Machine-learning estimates, not calculations

Calculations on cubic LaNi2(111) on top of cubic ZrRu(111) with ML-estimated r²SCAN+rVV10 yield a work of separation of 3.22 J/m².